Surrogate-model predictions

compound; symmetry; system; theory; result
monoclinic ZrO2; -; one Sr atom in place of a host Zr atom immediately neighbouring substitutional Zn on the Zr site; surrogate HSE06; complex binding energy for total charge -1 1.49 eV
wurtzite AlN; -; C on N's site next to interstitial O; ML-estimated HSE06; binding energy (positive if they attract) (between neutral defects) 1.32 eV
4H-SiC; P63mc; interstitial K with the O_C substitutional defect as its nearest neighbour; estimated HSE06; neutral binding energy 1.03 eV
Sc2O3; Ia-3; palladium migration by the interstitial mechanism, bixbyite, charge +4; ML-predicted r2SCAN; activation energy for migration 2.2 eV